For comparison, HoMnMo has an ML-estimated shear modulus of 47.4 GPa.